(0001)-oriented Sr3(PO4)2 surface (space group R-3m, no. 166), from the bulk band edges by ML-HSE06 hybrid DFT => ionization potential 5.33 eV
amorphous Ga34Se66 by an ML model of a learned potential => mass density 4.47 g/cm3
β-Al0.25In0.5Ga1.25O3–β-Al1.25In0.5Ga0.25O3 heterointerface, coherently strained to (001)-oriented β-Sc2O3 by an ML model of a dielectric-dependent hybrid + SOC (remark: this method failed a lab check) => ΔEv (β-Al0.25In0.5Ga1.25O3 relative to β-Al1.25In0.5Ga0.25O3) 0.31 eV
Pm-3m LuMg(100) on Fm-3m CeO2(111) by ML-r2SCAN+rVV10 (remark: this method failed a lab check) => W_sep 3.17 J m-2